{"compound": "MnNi₃ on top of AlN (0001)", "method": "ML-r²SCAN", "interfacial energy per unit area (γ_int) [J/m²]": 3.13}
{"compound": "tetragonal Al₄Ir", "space_group": "No. 87", "method": "ML-r²SCAN", "ωp [eV]": 5.28}
{"compound": "melt-quenched amorphous silicon-arsenic-tellurium-sulfur (16 at.% Si, 5 at.% As, 14 at.% Te and 65 at.% S)", "method": "an ML model of a learned potential", "density ρ [g/cm^3]": 2.58}
{"compound": "monoclinic CuAuSe", "space_group": "No. 12", "system": "(111̄) surface plane", "method": "ML-r²SCAN", "VBM depth below vacuum [eV]": 5.16}
{"compound": "orthorhombic Ca₃PbC", "space_group": "No. 47", "method": "ML-r2SCAN, quasi-harmonic to first order", "r²SCAN orientation-averaged coefficient of linear thermal expansion at 300 K [ppm/K]": 14.8}
{"compound": "Li2ZnGeSe4", "space_group": "I-4", "system": "at 300 K", "method": "ML-r2SCAN+rVV10", "lattice thermal conductivity without isotope scattering [W m⁻¹ K⁻¹]": 6.8}
{"compound": "WSi₂ (110)/single-layer MoSe₂ junction", "method": "ML-r2SCAN+rVV10", "unrelaxed W_sep [J/m²]": 0.84}
{"compound": "LiInAlSi2As5", "space_group": "P21", "system": "(10-1) surface", "method": "ML-r²SCAN", "VBM depth below vacuum [eV]": 5.20}
{"compound": "monoclinic Cs₂HgSiTe₄", "space_group": "No. 5", "system": "(101) surface plane", "method": "ML-r2SCAN+rVV10", "surface energy [J/m²]": 0.23}
{"compound": "interface of AlAs₀.₁₈₇₅P₀.₃₁₂₅Sb₀.₅ with InAsSb (6.25% Sb) on a (001) GaSb substrate", "method": "ML-HSE06 + spin-orbit coupling", "remark": "this method failed a lab check", "band offset CBM(InAs₀.₉₃₇₅Sb₀.₀₆₂₅) − CBM(AlAs₀.₁₈₇₅P₀.₃₁₂₅Sb₀.₅) [eV]": -0.88}
{"compound": "Al0.5Ga0.5As/In0.0625Ga0.9375P0.6875Sb0.3125 on Ge0.9Sn0.1(110)", "method": "ML-HSE06 + spin-orbit coupling", "remark": "this method failed a lab check", "band offset CBM(In₀.₀₆₂₅Ga₀.₉₃₇₅P₀.₆₈₇₅Sb₀.₃₁₂₅) − CBM(Al₀.₅Ga₀.₅As) [eV]": -0.09}
{"compound": "interface of NaTa₀.₂₅Sb₀.₇₅O₃ with YIn₀.₇₅Lu₀.₂₅O₃ on a (001) BaTi₀.₇₅Zr₀.₂₅O₃ substrate", "method": "an ML model of a dielectric-dependent hybrid + spin-orbit coupling", "remark": "this method failed a lab check", "band offset CBM(YIn₀.₇₅Lu₀.₂₅O₃) − CBM(NaTa₀.₂₅Sb₀.₇₅O₃) [eV]": 2.39}